Surrogate-model predictions

According to ML-predicted HSE06, As on O's site next to interstitial Na in HfO2 in Pca21 (remark: shallow levels aren't counted) has a ε(+2/0) referenced to the valence band edge of 2.35 eV.